Machine-learning estimates for materials that may not exist.

AlC2Ti3 [#194], Al(i) diffusion, path: the easiest by ML-r2SCAN on a learned potential's paths → diffusion energy barrier 0.25 eV